Surrogate-model predictions

| Formula | Functional | Remark | Work of separation [J/m²] |
|---|---|---|---|
| C2/c ZrMo2O8(001) covered by I-42d CuGaSe2(110) | ML-predicted r2SCAN+rVV10 | - | 0.6 |
| P42/mbc SeO2(100) on Pnna SnWO4(010) | ML-predicted r2SCAN+rVV10 | - | 0.29 |
| I4_1md NbAs(103) covered by R-3m Bi(01-12) | ML-predicted r2SCAN+rVV10 | - | 0.99 |
| CuAu(101)/LaOBr(001) interface | ML-predicted r2SCAN+rVV10 | this method failed a lab check: a work of adhesion's change between two substrates | 0.41 |
| C2/c BiVO4(010) covered by P6_3/m Nb3Te4(10-10) | ML-predicted r2SCAN+rVV10 | this method failed a lab check: work of separation | 1.26 |
| Pnma ZrGe(010) on P21/c Pd7Se2(10-1) | ML-predicted r2SCAN+rVV10 | - | 3.46 |
| Fd-3m LiGa(110) on I41/amd Sn(100) | ML-predicted r2SCAN+rVV10 | - | 1.06 |
| Pm-3m SrZrO3(110) covered by P2_1/m TiS3(001) | ML-predicted r2SCAN+rVV10 | - | 0.5 |
| Pnma NiGe(001) covered by Pm-3m TbHg(110) | ML-predicted r2SCAN+rVV10 | - | 2.47 |
| I4/mcm Cr5B3(001) covered by I4/mmm ZrAl3(001) | ML-predicted r2SCAN+rVV10 | - | 5.29 |
| Fd-3m TiW(100) [bcc (100)] covered by P4/mmm TiAl(110) | ML-predicted r2SCAN+rVV10 | - | 3.32 |
| I4_1md TaP(101) covered by P-6m2 WC(10-10) | ML-predicted r2SCAN+rVV10 | - | 3.54 |
| P-4m2 Ga2AsP(100) [zincblende (110)] covered by Cmcm NiB(111) | ML-predicted r2SCAN+rVV10 | this method failed a lab check: work of separation | 1.41 |
| Pt3Sn(111)/Nb2O5(100) interface | ML-predicted r2SCAN+rVV10 | this method failed a lab check: a work of adhesion's change between two substrates | 0.93 |
| P6_3/mmc Sm(0001) covered by Fm-3m HfN(100) | ML-predicted r2SCAN+rVV10 | - | 2.07 |
| Al(001)/BaF2(110) interface | ML-predicted r2SCAN+rVV10 | this method failed a lab check: a work of adhesion's change between two substrates | 0.45 |
| Fm-3m Rh(110) covered by Pm-3m MgAu(110) | ML-predicted r2SCAN+rVV10 | - | 3.36 |
| Ibam Ti6Ge5(110) covered by C2/m Nb6C5(11-1) | ML-predicted r2SCAN+rVV10 | - | 3.82 |
| In(101)/SrMoO4(001) interface | ML-predicted r2SCAN+rVV10 | this method failed a lab check: a work of adhesion's change between two substrates | 0.41 |
| Cmcm YGe(111) covered by P6_3/mmc Ho(0001) | ML-predicted r2SCAN+rVV10 | - | 2.21 |
| I-42m Zr3GeO8(101) covered by Pnnm OsP2(001) | ML-predicted r2SCAN+rVV10 | - | 2.04 |
| Nb(110) on Mo2C(110) (ζ-Fe2N structure) | ML-predicted r2SCAN+rVV10 | this method has passed no lab check, and failed one on pairs that react | 4.52 |
| Li(110)/B-terminated W2B(001) interface | ML-predicted r2SCAN+rVV10 | this method has passed no lab check, and failed one on pairs that react | 2.49 |
| P42/mnm MnO2(100) on I-42d CuPN2(101) | ML-predicted r2SCAN+rVV10 | - | 1.62 |